formula  space group  functional  hole mass [m_e]
C12H12O6P2  P21/c  ML-r2SCAN+rVV10  4.9